Surrogate-model predictions for known or invented materials.

CdS0.25Se0.4375Te0.3125/InP0.875Sb0.125 on In0.5Ga0.5Sb(001) | ML-HSE06+SOC (remark: this method failed a lab check) | electron barrier from the first layer into the second: -0.17 eV
Ga0.4375Al0.5625N–Al0.9375In0.0625N heterointerface on a (0001) In0.25Al0.125Ga0.625N substrate | ML-HSE06+SOC (remark: this method failed a lab check) | electron barrier from the first layer into the second: 0.33 eV